Neural-network predictions (not calculations):

TiTaVO$_6$ [P$\bar{4}$2$_1$m, No. 113], migration of the oxygen vacancy, ion charge: 1, path: the easiest
functional: ML-HSE06 on a learned potential's paths
E$_m$: 0.80 eV

Cr$_2$Mo$_3$O$_{12}$ (chromium(III) molybdate) [Pbcn, No. 60], oxygen interstitial migration, path: the easiest
functional: ML-HSE06 on a learned potential's paths
E$_m$: 1.14 eV